Estimated by a model fitted to DFT

ML-predicted HSE06 gives a N substitutional next to a vanadium interstitial in diamond cubic Si a binding energy (positive if they attract) (Fermi level at mid-gap) of 1.91 eV.